compound & space group & system & method & remark & result \\
\hline
La8SrAlIr2 & P2/m & - & ML-DFT-r2SCAN & - & ωp 1.93 eV \\
Mg3Zr13 & Amm2 & (001) surface & ML-DFT-r2SCAN & - & surface energy σ 1.37 J/m^2 \\
tetragonal MnCo3Se4 & P-4m2 & (112) face & ML-DFT-r2SCAN & - & ionization energy 5.29 eV \\
Si1−xGex (x = 0.15625)/Ge, strained to GaAs (001) & - & - & ML-HSE06 + spin-orbit coupling & this method failed a lab check & conduction band discontinuity ΔEc (positive if higher in the second layer) 0.59 eV \\
Pb(111) on top of corundum-structured In2O3(11−20) & - & - & ML-r²SCAN+rVV10 & this method failed a lab check & work of separation 0.82 J/m^2 \\
crystalline CrTa in contact with amorphous ZrO2, with 4.5 interfacial O atoms per nm² & - & - & ML-DFT-r2SCAN & a learned potential made the glass; this method failed a lab check & eWF 3.90 eV \\
TiC(100)–1L GaSe interface & - & - & ML-r²SCAN+rVV10 & - & unrelaxed interfacial cleavage energy 0.40 J/m^2 \\
Se0.56Sb0.28Ge0.16 glass & - & - & ML-r²SCAN+D3 & a learned potential made the glass & predicted energy gap excluding band tails 1.47 eV \\
silicon lanthanum oxynitride glass (Si0.91La0.09O1.35N0.403) & - & - & ML-DFT-r2SCAN & a learned potential made the glass & formation energy -2.48 eV atom⁻¹ \\
tetragonal Mg7Tm & I4/mmm & (100) face & ML-DFT-r2SCAN & - & workfunction 3.62 eV \\
InP/InAs0.25P0.5Sb0.25, strained to GaSb (110) & - & - & ML-HSE06 + spin-orbit coupling & this method failed a lab check & conduction band discontinuity ΔEc (positive if higher in the second layer) 0.01 eV \\
orthorhombic Sn7Pb3O20 & Cmmm & - & ML-DFT-r2SCAN & - & enthalpy of formation -1.58 eV atom⁻¹ \\